ML estimates for known or invented materials (not simulated directly).

Q: What does ML-PBEsol with spin–orbit coupling give for S3SbSc4Se2Zr2 (No. 146)?
A: The resistivity ρ at 300 K is 66 micro-ohm cm.

Q: What does ML-r2SCAN give for AgAu2CaP2 (No. 99)?
A: The predicted E_g is 0.0 eV.

Task: estimate the ML-r²SCAN+rVV10 result for amorphous Sb39As13Se48 (remark: a learned potential made the glass).
Answer: formation energy per atom (E_form) -0.1 eV atom⁻¹

Q: What does an ML model of a learned potential give for amorphous Si52Sc23Ta20Al5 oxynitride with 23% N?
A: The mass density is 4.0 g/cm3.

Task: estimate the ML-r²SCAN with HSE06 band edges result for an As-on-K antisite defect (As(K)) in As2K3La (No. 72) (remark: further charges may be stable).
Answer: (0/-1) thermodynamic transition level above the valence band edge 1.1 eV

Q: What does ML-HSE06 give for Sr3Zr12B3N5 (Pmc21)?
A: The predicted E_g is 0.0 eV.

Q: What does ML-r²SCAN+rVV10 give for the tantalum nitride (11-20) (P-62m)/titanium dioxide (101) (I4_1/amd) interface (remark: this method failed a lab check)?
A: The work of separation per unit area is 0.8 J/m2.

Q: What does ML-r2SCAN give for As3C6Ga4Sc8Sn3 (No. 164)?
A: The formation energy from the elements is -0.7 eV atom⁻¹.